Machine-learning estimates, not calculations

[surrogate HSE06] monoclinic ZrO2, C_Zr-O_i complex (remark: shallow levels aren't counted): transition level above valence band (+2/+1) = 1.01 eV